Estimated by a model fitted to DFT

hexagonal TiB₂ (101̄2)/cubic LuNiSb (100) interface
functional: estimated r2SCAN+rVV10
remark: this method failed a lab check: work of separation
work of separation (WoS): 3.08 J/m^2

Cmcm TaB(001) on R-3 MgTiO3(0001)
functional: estimated r2SCAN+rVV10
remark: this method failed a lab check: work of separation
work of separation (WoS): 1.86 J/m^2

cubic LaN (100)/cubic InAs (100) interface
functional: estimated r2SCAN+rVV10
work of separation (WoS): 1.08 J/m^2

Ibam SiSe2(010) on I-42m Cu2ZnSiTe4(001)
functional: estimated r2SCAN+rVV10
work of separation (WoS): 0.45 J/m^2

cubic Ca (111)/orthorhombic ScGe (010) interface
functional: estimated r2SCAN+rVV10
work of separation (WoS): 1.2 J/m^2

cubic Nb₃Pt (111)/cubic CoSi₂ (111) interface
functional: estimated r2SCAN+rVV10
work of separation (WoS): 4.37 J/m^2

trigonal Tm₂O₂S (011̄1)/tetragonal MgF₂ (100) interface
functional: estimated r2SCAN+rVV10
work of separation (WoS): 0.81 J/m^2

tetragonal LaOBr (001)/cubic CuI (100) interface
functional: estimated r2SCAN+rVV10
work of separation (WoS): 0.29 J/m^2